single-layer SnSe supported on Nb(110) was studied in ML-r2SCAN+rVV10, where its rigid work of separation equals 4.10 J/m^2. single-layer MoTe2 supported on Ni(110) was studied in ML-r2SCAN+rVV10, where its rigid work of separation equals 1.53 J/m^2. single-layer PbI2 supported on RhTe2 was studied in ML-r2SCAN+rVV10, where its rigid work of separation equals 0.21 J/m^2. Within ML-r2SCAN+rVV10, single-layer h-BN supported on HfN(100) is found to have a rigid work of separation of 0.54 J/m^2. monolayer phosphorene on Ru(0001) was studied in ML-r2SCAN+rVV10, where its rigid work of separation equals 3.80 J/m^2. single-layer SnO supported on MoSi2(110) was studied in ML-r2SCAN+rVV10, where its rigid work of separation equals 1.30 J/m^2. monolayer InSe on AuAl2(111) was studied in ML-r2SCAN+rVV10, where its rigid work of separation equals 0.50 J/m^2. single-layer GeS supported on NiAl(110) was studied in ML-r2SCAN+rVV10, where its rigid work of separation equals 1.31 J/m^2. monolayer MoSe2 on RuO2(110) was studied in ML-r2SCAN+rVV10, where its rigid work of separation equals 0.42 J/m^2. single-layer WSi2N4 supported on Ru(11-20) was studied in ML-r2SCAN+rVV10, where its rigid work of separation equals 0.87 J/m^2. single-layer SnSe2 supported on Pb(100) was studied in ML-r2SCAN+rVV10, where its rigid work of separation equals 0.65 J/m^2. Within ML-r2SCAN+rVV10, single-layer SnS2 supported on Ti2CCl2 is found to have a rigid work of separation of 0.23 J/m^2. Within ML-r2SCAN+rVV10, monolayer WSSe (Se side down) on Nb2CS2 is found to have a rigid work of separation of 0.36 J/m^2. Within ML-r2SCAN+rVV10, single-layer WSi2N4 supported on Ta2Se is found to have a rigid work of separation of 0.35 J/m^2. Within ML-r2SCAN+rVV10, single-layer MoSe2 supported on TaN(100) is found to have a rigid work of separation of 1.36 J/m^2. single-layer MoTe2 supported on Sc(10-10) was studied in ML-r2SCAN+rVV10, where its rigid work of separation equals 1.84 J/m^2. single-layer SnS supported on Re(0001) was studied in ML-r2SCAN+rVV10, where its rigid work of separation equals 2.66 J/m^2. Within ML-r2SCAN+rVV10, single-layer MoSe2 supported on HfSiS is found to have a rigid work of separation of 0.30 J/m^2. Within ML-r2SCAN+rVV10, monolayer α-In2Se3 (tetrahedral In down) on VS2 is found to have a rigid work of separation of 0.25 J/m^2. Within ML-r2SCAN+rVV10, single-layer BiOCl supported on CuZn(110) is found to have a rigid work of separation of 0.29 J/m^2. Within ML-r2SCAN+rVV10, single-layer PbI2 supported on HfN(100) is found to have a rigid work of separation of 1.74 J/m^2. Within ML-r2SCAN+rVV10, single-layer α-In2Se3 (octahedral In down) supported on Zr(10-10) is found to have a rigid work of separation of 6.34 J/m^2. monolayer arsenene on 1T-TaSe2 was studied in ML-r2SCAN+rVV10, where its rigid work of separation equals 0.28 J/m^2. Within ML-r2SCAN+rVV10, monolayer h-BN on ZrSiSe is found to have a rigid work of separation of 0.27 J/m^2. single-layer Bi2Te3 supported on CoSi2(111) was studied in ML-r2SCAN+rVV10, where its rigid work of separation equals 0.63 J/m^2. Within ML-r2SCAN+rVV10, single-layer BiOBr supported on Bi(01-12) is found to have a rigid work of separation of 0.25 J/m^2. single-layer WSSe (S side down) supported on Sb(0001) was studied in ML-r2SCAN+rVV10, where its rigid work of separation equals 0.25 J/m^2. single-layer PdSe2 supported on ZrC(100) was studied in ML-r2SCAN+rVV10, where its rigid work of separation equals 1.30 J/m^2. Within ML-r2SCAN+rVV10, single-layer WSe2 supported on Sc(0001) is found to have a rigid work of separation of 1.82 J/m^2. monolayer HfS2 on Al(111) was studied in ML-r2SCAN+rVV10, where its rigid work of separation equals 0.51 J/m^2. Within ML-r2SCAN+rVV10, monolayer BiOI on VTe2 is found to have a rigid work of separation of 0.23 J/m^2. single-layer MoS2 supported on Co(0001) was studied in ML-r2SCAN+rVV10, where its rigid work of separation equals 1.32 J/m^2.